Surrogate-model predictions

Crystal  Theory  Remark  Result
tetragonal BaTiO<sub>3</sub> (100)/trigonal CaZn<sub>2</sub>P<sub>2</sub> (10-11) interface  surrogate r2SCAN+rVV10  -  work of interfacial separation 1.19 J/m2
R-3m RbDyO2(10-11) on Cmc21 ZrGeTe4(010)  surrogate r2SCAN+rVV10  -  work of interfacial separation 0.54 J/m2
orthorhombic CaTi<sub>2</sub>O<sub>4</sub> (001)/monoclinic Ga<sub>4</sub>GeO<sub>8</sub> (201) interface  surrogate r2SCAN+rVV10  this method failed a lab check: work of separation  work of interfacial separation 2.7 J/m2
cubic TiC (100)/cubic LaPt<sub>2</sub> (111) interface  surrogate r2SCAN+rVV10  -  work of interfacial separation 2.33 J/m2
hexagonal Zr (10-11)/orthorhombic Ag<sub>3</sub>Sn (021) interface  surrogate r2SCAN+rVV10  -  work of interfacial separation 2.85 J/m2
I4/mmm SrGa4(103) on P63/mmc Ti2GaN(10-10)  surrogate r2SCAN+rVV10  -  work of interfacial separation 1.44 J/m2
I-42d CuGaS2(101) on P21/c LaVO4(001)  surrogate r2SCAN+rVV10  -  work of interfacial separation 0.52 J/m2
Pm-3m ScAl3(110) on Pnma CaSnO3(001)  surrogate r2SCAN+rVV10  this method failed a lab check: work of separation  work of interfacial separation 3.26 J/m2
Co (0001)/Zr-terminated orthorhombic perovskite-structured SrZrO<sub>3</sub> (101)  surrogate r2SCAN+rVV10  this method failed a lab check: a work of adhesion's change between two substrates  work of separation (WoS) 1.61 J/m2
P43212 ZnP2(001) on P63mc AlN(10-10)  surrogate r2SCAN+rVV10  -  work of interfacial separation 1.67 J/m2
cubic Ba<sub>2</sub>MgWO<sub>6</sub> (100)/cubic Si (110) interface  surrogate r2SCAN+rVV10  -  work of interfacial separation 1.67 J/m2
F-43m InAs(100) on Fdd2 Ba3P4(110)  surrogate r2SCAN+rVV10  -  work of interfacial separation 1.03 J/m2
trigonal IrGe<sub>4</sub> (0001)/cubic HfB<sub>12</sub> (111) interface  surrogate r2SCAN+rVV10  -  work of interfacial separation 2.78 J/m2
zinc-blende ZnTe (111)A/hexagonal BN (0001) interface  surrogate r2SCAN+rVV10  -  work of interfacial separation 0.27 J/m2
rhombohedral CaPtF<sub>6</sub> (11-20)/rhombohedral CaSnF<sub>6</sub> (11-20) interface  surrogate r2SCAN+rVV10  -  work of interfacial separation 1.22 J/m2
tetragonal SrGa<sub>4</sub> (101)/cubic CuI (110) interface  surrogate r2SCAN+rVV10  this method failed a lab check: work of separation  work of interfacial separation 1.1 J/m2
orthorhombic Pd<sub>3</sub>B (010)/cubic ZrB<sub>12</sub> (110) interface  surrogate r2SCAN+rVV10  -  work of interfacial separation 3.24 J/m2
L10 MnPt (110)/FeB-type ZrGe (001) interface  surrogate r2SCAN+rVV10  -  work of interfacial separation 3.28 J/m2
α-BiNbO<sub>4</sub> (110)/cubic C (111) interface  surrogate r2SCAN+rVV10  -  work of interfacial separation 3.03 J/m2
P63/mmc MoTe2(0001) on Pnma BaCO3(001)  surrogate r2SCAN+rVV10  -  work of interfacial separation 0.27 J/m2
V (110)/antifluorite-structured Li<sub>2</sub>O (111)  surrogate r2SCAN+rVV10  this method failed a lab check: a work of adhesion's change between two substrates  work of separation (WoS) 0.75 J/m2
rock-salt NaI (110)/orthorhombic SnS (100) interface  surrogate r2SCAN+rVV10  -  work of interfacial separation 0.26 J/m2
P6222 NbGe2(0001) on F-43m GaN(110)  surrogate r2SCAN+rVV10  this method failed a lab check: work of separation  work of interfacial separation 2.05 J/m2
cubic Fe (110)/cubic VH<sub>2</sub> (110) interface  surrogate r2SCAN+rVV10  -  work of interfacial separation 4.02 J/m2
P-3m1 CaMg2Bi2(0001) on P-3m1 CaZn2As2(0001)  surrogate r2SCAN+rVV10  -  work of interfacial separation 0.92 J/m2
orthorhombic Nb<sub>3</sub>B<sub>4</sub> (101)/rhombohedral PdCoO<sub>2</sub> (01-15) interface  surrogate r2SCAN+rVV10  -  work of interfacial separation 4.42 J/m2
cubic Fe (110)/A15 Nb<sub>3</sub>Te (111) interface  surrogate r2SCAN+rVV10  -  work of interfacial separation 3.77 J/m2
rhombohedral Ni<sub>3</sub>Se<sub>2</sub> (10-11)/rock-salt HoAs (100) interface  surrogate r2SCAN+rVV10  -  work of interfacial separation 1.61 J/m2
P4/mmm CoPt(101) on I-42d CuInS2(101)  surrogate r2SCAN+rVV10  this method failed a lab check: work of separation  work of interfacial separation 1.81 J/m2
cubic LaTe (100)/tetragonal Ca<sub>4</sub>As<sub>2</sub>O (001) interface  surrogate r2SCAN+rVV10  this method failed a lab check: work of separation  work of interfacial separation 1.19 J/m2
I4/mmm In(101) on F-43m BeS(111)A  surrogate r2SCAN+rVV10  this method failed a lab check: work of separation  work of interfacial separation 0.66 J/m2
orthorhombic Hf<sub>3</sub>AlN (010)/trigonal Co<sub>2</sub>AlSi<sub>2</sub> (11-20) interface  surrogate r2SCAN+rVV10  -  work of interfacial separation 4.25 J/m2